ML estimates for possibly hypothetical materials.

amorphous Ge25Se44Te31 | ML-r2SCAN+rVV10 (remark: a learned potential made the glass) | ΔE_f: -0.09 eV/atom
non-crystalline Co83Ni5B12 | ML-r2SCAN meta-GGA (remark: a learned potential made the glass) | ΔE_f: 0.07 eV/atom
94.2TiO2·5.8Al2O3 glass | ML-r2SCAN+rVV10 (remark: a learned potential made the glass) | ΔE_f: -3.29 eV/atom
28.1B2O3·28.1Al2O3·43.8SiO2 glass | ML-r2SCAN+rVV10 (remark: a learned potential made the glass) | ΔE_f: -2.87 eV/atom
Hf40Ag20Te24Se16 glass | ML-r2SCAN+rVV10 (remark: a learned potential made the glass) | ΔE_f: -0.52 eV/atom
non-crystalline Fe71Ni15P14 | ML-r2SCAN meta-GGA (remark: a learned potential made the glass) | ΔE_f: -0.07 eV/atom
45.5Ta2O5·34.3GeO2·16.4SnO2·3.7La2O3 glass | ML-r2SCAN+rVV10 (remark: a learned potential made the glass) | ΔE_f: -2.66 eV/atom
non-crystalline Mo57W43 | ML-r2SCAN meta-GGA (remark: a learned potential made the glass) | ΔE_f: 0.40 eV/atom
amorphous Si64Zr20B16 oxynitride with 40% N | ML-r2SCAN+rVV10 (remark: a learned potential made the glass) | ΔE_f: -2.20 eV/atom
amorphous Pb68Ge23Sn9 oxide | ML-r2SCAN+rVV10 (remark: a learned potential made the glass) | ΔE_f: -1.49 eV/atom
38.5Bi2O3·29.6TiO2·22.2MgO·9.6Al2O3 glass | ML-r2SCAN+rVV10 (remark: a learned potential made the glass) | ΔE_f: -2.21 eV/atom
Nb0.63Si0.21B0.16O0.46N1.183 glass | ML-r2SCAN+rVV10 (remark: a learned potential made the glass) | ΔE_f: -1.54 eV/atom
Ge24Si26As18Te32 glass | ML-r2SCAN+rVV10 (remark: a learned potential made the glass) | ΔE_f: 0.08 eV/atom
61.2SrO·29.5GeO2·9.3Y2O3 glass | ML-r2SCAN+rVV10 (remark: a learned potential made the glass) | ΔE_f: -2.92 eV/atom
amorphous Lu95Sr5 oxynitride with 48% N | ML-r2SCAN+rVV10 (remark: a learned potential made the glass) | ΔE_f: -2.57 eV/atom
Al54H46 glass (density 1.971 g/cm³) | ML-r2SCAN+rVV10 (remark: a learned potential made the glass) | ΔE_f: -0.05 eV/atom